Surrogate-model predictions

We ran ML-estimated r2SCAN on interstitially diffusing Si carrying total charge +4 in rhombohedral LiTaO3 and found that its long-range migration barrier is 2.46 eV.

When substitutional magnesium on the carbon sublattice next to a F_i interstitial in C (Fd-3m) is calculated with estimated HSE06 (remark: shallow levels aren't counted), the thermodynamic 0/-1 level above the valence band is 1.85 eV.

We ran ML-HSE06 on the Fe interstitial with the K_i defect as its nearest neighbour in argutite (GeO2) and found that its binding energy, neutral complex from neutral partners is 0.26 eV.

When Au_i with charge -1 in 3C-SiC is calculated with estimated HSE06, the migration barrier is 1.84 eV.

We ran surrogate HSE06 on the Fe_Hf substitutional defect and Si on the Hf sublattice side by side in HfZrO4 (Pc) (an ordered alloy) (remark: shallow levels aren't counted) and found that its transition level above valence band (+1/0) is 0.95 eV.

When substitutional Cr on the Si sublattice next to substitutional In on the Si sublattice in c-Si is calculated with ML-estimated HSE06, the binding energy when E_F lies at the conduction band's bottom is 0.33 eV.

When the Co_i-Cr_i pair in bixbyite In2O3 (Ia-3) is calculated with ML-estimated HSE06, the fixed-charge binding energy for Co_i(+1) + Cr_i(+2) → Co_i–Cr_i(+3) is -0.45 eV.

We ran estimated HSE06 on a nearest-neighbor pair of a N_O substitution and boron on the hafnium site in m-HfO2 (remark: shallow levels aren't counted) and found that its energy of the +4/+3 transition above the valence band top is 0.94 eV.

When substitutional H on the Ru sublattice diffusing with a Ru vacancy in Ru (hcp) is calculated with estimated r2SCAN, the migration barrier is 1.16 eV.

We ran surrogate HSE06 on Cl in place of one N atom paired with Ti on the Si site in orthorhombic Si2N2O (remark: shallow levels aren't counted) and found that its location of ε(+1/0) above the valence band edge is 3.79 eV.

We ran ML-HSE06 on a single Cr interstitial in the first coordination shell of La at a site normally held by W in bulk 2H-WSe2 and found that its E_B (neutral) is 2.53 eV.

We ran surrogate r2SCAN on Ta migration by the interstitial mechanism in Ga2O3 (C2/m) (β-phase, charge +1) and found that its activation energy for migration is 1.31 eV.

When the first-neighbour pair formed by Zr on the Ga sublattice and substitutional O on the As site in zinc-blende GaAs is calculated with estimated HSE06, the energy lowering upon pairing, O_As(+1) + Zr_Ga(+1) → O_As–Zr_Ga(+2) is 0.12 eV.

When Be on Mo's site next to a vacancy of Mo in 2H-MoS2 (P63/mmc) is calculated with ML-predicted HSE06 (remark: shallow levels aren't counted), the E_C − ε(-2/-3) is 0.2 eV.

When Al on the Zr site paired with interstitial Co in monoclinic ZrO2 is calculated with estimated HSE06 (remark: shallow levels aren't counted), the (+1/0) level measured from the valence band maximum is 3.08 eV.

We ran ML-HSE06 on the Mg_B-Ti_B complex in cubic BN and found that its binding energy (positive if they attract) (Mg_B(0) + Ti_B(+1) → Mg_B–Ti_B(+1)) is 0.61 eV.

When the Be_La-Sr_Al complex in rhombohedral LaAlO3 is calculated with ML-estimated HSE06 (remark: shallow levels aren't counted), the (+1/0) level measured from the valence band maximum is 0.7 eV.

We ran surrogate HSE06 on O occupying one As site in the first coordination shell of Ge on the Ga sublattice in In0.5Ga0.5As, with In and Ga in alternate (001) planes (the real alloy is mostly random) and found that its binding energy of the complex formed via Ge_Ga(+1) + O_As(+1) + 2 e⁻ → Ge_Ga–O_As(0) is 0.3 eV.

When substitutional Y on the Si sublattice next to a H interstitial in α-quartz SiO2 is calculated with ML-predicted HSE06 (remark: shallow levels aren't counted), the ε(0/-2) − E_V is 6.5 eV.

When a nearest-neighbor pair of a Li_i interstitial and a Cr atom at an interstitial site in litharge-type SnO is calculated with ML-estimated HSE06, the binding energy associated with Cr_i(0) + Li_i(+1) → Cr_i–Li_i(+1) is 0.34 eV.

When Ge in interstitial configuration in charge state +2 in Sc2O3 (bixbyite) is calculated with surrogate r2SCAN, the activation energy for migration is 1.54 eV.

When W at a site normally held by Al adjacent to a single Ni interstitial in α-Al2O3 (R-3c) is calculated with ML-HSE06 (remark: shallow levels aren't counted), the E(+5/+4) − E_VBM is 1.61 eV.

We ran ML-HSE06 on Fe on Al's site next to Zr on Al's site in wurtzite AlN (P63mc) (remark: shallow levels aren't counted) and found that its position of the -1/-2 level above the VBM is 5.51 eV.

We ran estimated HSE06 on Na substituting for W next to the Sr-on-W substitution in bulk 2H-WS2 (remark: shallow levels aren't counted) and found that its ε(-2/-3) − E_V is 1.2 eV.

We ran ML-HSE06 on magnesium substituting for silicon paired with yttrium in place of one hafnium atom in hafnon, HfSiO4 and found that its binding energy evaluated at the conduction band's bottom is -0.79 eV.

When scandium replacing a gallium atom next to zirconium replacing a gallium atom in wurtzite GaN (P63mc) is calculated with ML-estimated HSE06, the stabilization energy of the pair in Sc_Ga(0) + Zr_Ga(+1) → Sc_Ga–Zr_Ga(+1) is 0.09 eV.

When Fe on Al's site next to interstitial Fe in zinc-blende AlAs is calculated with estimated HSE06 (remark: shallow levels aren't counted), the location of ε(+1/0) above the valence band edge is 0.78 eV.

When a nearest-neighbor pair of a vacant sulfur site and silicon substituting for zinc in zinc-blende ZnS is calculated with ML-predicted HSE06 (remark: shallow levels aren't counted), the ε(+2/+1) above the valence band maximum is 1.76 eV.

We ran surrogate HSE06 on the Al_Ti-C_Ti pair in rutile TiO2 (P42/mnm) and found that its fixed-charge binding energy (q = +2) is 0.68 eV.

We ran ML-predicted HSE06 on the nearest-neighbour pair of one S atom in place of a host O atom and As occupying one O site in InGaZnO4 (P2/m) (an ordered alloy) (remark: shallow levels aren't counted) and found that its transition level above valence band (0/-1) is 2.42 eV.

We ran estimated HSE06 on Mo_int, q = 0 in zinc-blende ZnSe and found that its long-range migration barrier is 1.14 eV.

We ran ML-predicted HSE06 on Na on Cu's site next to Sc on Cu's site in cuprite Cu2O (remark: shallow levels aren't counted) and found that its transition level above valence band (+1/0) is 1.66 eV.